Formula; Method; Remark; E_c − E_F at the interface [eV]
monolayer α-In2Se3 (tetrahedral In down) on Ru(10-10); ML-r²SCAN+rVV10 with HSE06 band edges; this method failed a lab check; 0.24